Estimates, from a fitted model

Columns: ML-estimated indentation hardness [GPa]; ML-estimated bulk modulus [GPa]; ML-estimated mean atomic volume [Å³]
Ti0.2Nb0.8C | 29, 290, 10.9
YAlTe2 | 2.0, 40, 28
Li6.67Sn1.97In0.03 | 2.0, 28, 18.0
SrMo(CS3)2 | 2.2, 32, 21
CoAsTe | 8, 120, 18.1
ZnCu2SiSe3S | 3.4, 78, 20
In0.12Al1.88S3 | 4.1, 74, 18.5
SrCeCuO3 | 5.6, 90, 16.0